Surrogate-model predictions for possibly hypothetical materials (not first-principles results):

ErAs on 3C-SiC(110) was studied in ML-r2SCAN with HSE06 band edges (remark: this method failed a lab check; 4f levels left out), where its n-type Schottky barrier height equals 0.70 eV.

CaPb3 on O-terminated diamond(001) was studied in ML-r2SCAN with HSE06 band edges (remark: this method failed a lab check), where its n-type Schottky barrier height equals 3.93 eV.

ZrNi3/c-BN(001) was studied in ML-r2SCAN with HSE06 band edges (remark: this method failed a lab check), where its n-type Schottky barrier height equals 3.64 eV.

osmium/β-Ga2O3(010) was studied in ML-r2SCAN with HSE06 band edges (remark: this method failed a lab check), where its n-type Schottky barrier height equals 0.93 eV.

Ni5Ga3 on 4H-SiC(0001) was studied in ML-r2SCAN with HSE06 band edges (remark: this method failed a lab check), where its n-type Schottky barrier height equals 1.36 eV.

Within ML-r2SCAN with HSE06 band edges, HfIr3 on Ga2AsSb(001) (remark: this method failed a lab check) is found to have an n-type Schottky barrier height of 0.15 eV.

erbium/SiGe(110) was studied in ML-r2SCAN with HSE06 band edges (remark: this method failed a lab check; 4f levels left out), where its n-type Schottky barrier height equals 0.57 eV.

PdSb2 on AlGaN2(0001) was studied in ML-r2SCAN with HSE06 band edges (remark: this method failed a lab check), where its n-type Schottky barrier height equals 1.54 eV.

ZrVSi on AlGaN2(10-10) was studied in ML-r2SCAN with HSE06 band edges (remark: this method failed a lab check), where its n-type Schottky barrier height equals 1.68 eV.

Within ML-r2SCAN with HSE06 band edges, TaSi2 on β-Ga2O3(-201) (remark: this method failed a lab check) is found to have an n-type Schottky barrier height of -0.01 eV.

Within ML-r2SCAN with HSE06 band edges, PtZn/c-BN(110) (remark: this method failed a lab check) is found to have an n-type Schottky barrier height of 2.63 eV.

Within ML-r2SCAN with HSE06 band edges, diplatinum silicide/4H-SiC(000-1) (remark: this method failed a lab check) is found to have an n-type Schottky barrier height of 1.18 eV.

Within ML-r2SCAN with HSE06 band edges, MgLa/zinc selenide (001) (remark: this method failed a lab check) is found to have an n-type Schottky barrier height of 0.32 eV.

dinickel germanide/6H-SiC(000-1) was studied in ML-r2SCAN with HSE06 band edges (remark: this method failed a lab check), where its n-type Schottky barrier height equals 0.99 eV.

Within ML-r2SCAN with HSE06 band edges, BaGe6 on ZnSe(001) (remark: this method failed a lab check) is found to have an n-type Schottky barrier height of 0.64 eV.

PdIn/AlGaN2(0001) was studied in ML-r2SCAN with HSE06 band edges (remark: this method failed a lab check), where its n-type Schottky barrier height equals 1.72 eV.

Within ML-r2SCAN with HSE06 band edges, rhodium monotelluride/silicon(100) (remark: this method failed a lab check) is found to have an n-type Schottky barrier height of 0.57 eV.

Within ML-r2SCAN with HSE06 band edges, BaSi6/silicon(111), with segregated W (remark: this method failed a lab check) is found to have an n-type Schottky barrier height of 0.54 eV.

Within ML-r2SCAN with HSE06 band edges, YGa6/gallium nitride (000-1) (remark: this method failed a lab check) is found to have an n-type Schottky barrier height of 0.73 eV.

Within ML-r2SCAN with HSE06 band edges, Rh2P on 4H-SiC(0001) (remark: this method failed a lab check) is found to have an n-type Schottky barrier height of 1.34 eV.

Within ML-r2SCAN with HSE06 band edges, RhGa/gallium nitride (10-10) (remark: this method failed a lab check) is found to have an n-type Schottky barrier height of 1.16 eV.

Within ML-r2SCAN with HSE06 band edges, ScGa2/InGaAs2(110) (remark: this method failed a lab check) is found to have an n-type Schottky barrier height of -0.22 eV.

Within ML-r2SCAN with HSE06 band edges, ScAg4 on diamond(111) (remark: this method failed a lab check) is found to have an n-type Schottky barrier height of 4.04 eV.

Hf3Rh5 on AlN(000-1) was studied in ML-r2SCAN with HSE06 band edges (remark: this method failed a lab check), where its n-type Schottky barrier height equals 2.48 eV.

Within ML-r2SCAN with HSE06 band edges, NiP on diamond(001) (remark: this method failed a lab check) is found to have an n-type Schottky barrier height of 4.44 eV.

Ni3Sn4/gallium arsenide (110) was studied in ML-r2SCAN with HSE06 band edges (remark: this method failed a lab check), where its n-type Schottky barrier height equals 0.73 eV.

Within ML-r2SCAN with HSE06 band edges, ditantalum silicide/SiGe(100) (remark: this method failed a lab check) is found to have an n-type Schottky barrier height of 0.59 eV.

Within ML-r2SCAN with HSE06 band edges, chromium diphosphide/Ga2AsP(110) (remark: this method failed a lab check) is found to have an n-type Schottky barrier height of 1.02 eV.

Within ML-r2SCAN with HSE06 band edges, Cu2Sb on Si(110) (remark: this method failed a lab check) is found to have an n-type Schottky barrier height of 0.58 eV.

Within ML-r2SCAN with HSE06 band edges, vanadium phosphide/germanium(111) (remark: this method failed a lab check) is found to have an n-type Schottky barrier height of 0.67 eV.

Hf3Si2/diamond(111) was studied in ML-r2SCAN with HSE06 band edges (remark: this method failed a lab check), where its n-type Schottky barrier height equals 4.10 eV.

Within ML-r2SCAN with HSE06 band edges, FeB4 on AlAs(001) (remark: this method failed a lab check) is found to have an n-type Schottky barrier height of 0.79 eV.